These calculated values have been blurred a little, so none is exact.

Turning to Ga on Hf's site next to Ta on Hf's site in HfZrO4 (Pc, an ordered alloy) (remark: some electrons of Ga_Hf–Ta_Hf(-4) may be the host's own; some electrons of Ga_Hf–Ta_Hf(-5) may be the host's own; Ga_Hf–Ta_Hf(-5) may not be converged; the host may rearrange around Ga_Hf–Ta_Hf(-5); the host may rearrange around Ga_Hf–Ta_Hf(-4)), the approximate HSE06 charge-state transition level (4−/5−) referenced to the VBM amounts to about 5.51 eV.
If approximate r2SCAN is used for C on O's site next to S on O's site in monoclinic HfO2 (P21/c) (remark: a level of C_O–S_O may be missing), the resulting charge-state transition level (+/0) referenced to the VBM is 2.18 eV.
The table lists the approximate HSE06 charge-state transition level (2+/+) referenced to the VBM for the Ga–Hf complex (Ga_Zr–Hf_Zr) in monoclinic zirconium(IV) oxide (remark: the host may rearrange around Ga_Zr–Hf_Zr(+1); the host may rearrange around Ga_Zr–Hf_Zr(+2)) as -0.17 eV.
Approximate r2SCAN predicts the charge-state transition level (4+/3+) referenced to the VBM for the C–C complex (C_Ga–C_N) in alpha-gallium mononitride (remark: the host may rearrange around C_Ga–C_N(+4); C_Ga–C_N(+4) may not be converged; the host may rearrange around C_Ga–C_N(+3)) to be about 0.06 eV.
